A machine-learned model estimated all of the following values to approximate the stated functional; they are not calculations or measurements. Some random noise has been added.

Method: ML-estimated r2SCAN; property: segregation energy (dopant energy at the best interface site minus that inside the semiconductor); structure: substitutional Al on the Si site in the interfacial region of La/Si(110) (remark: an idealized interface); value: about -1.3 eV.
As for the amorphous Zn0.7Zr0.3O1.3/Si(001) interface with a single Au interstitial (remark: an idealized interface; a learned potential made the glass), the segregation energy per dopant atom with ML-estimated r2SCAN comes out at -2.1 eV.
For an extra F atom between lattice sites at the boundary between SiGe(001) and a film of amorphous HfO1.22N0.52 (remark: an idealized interface; a learned potential made the glass), ML-estimated r2SCAN gives the interfacial segregation energy (energy at the preferred interface site, taking the semiconductor interior as zero) as -2.2 eV.
For a system consisting of an extra Zr atom between lattice sites at the plane of contact between Y5Ge3 and Si(001) (remark: an idealized interface), the ML-estimated r2SCAN interfacial segregation energy is -1.2 eV.
Note on interstitial Nb located at the Si(001)/amorphous Hf2La2O7 boundary (remark: an idealized interface; a learned potential made the glass): segregation energy per atom (most stable interface position minus a position inside the semiconductor) with ML-estimated r2SCAN is -0.28 eV.
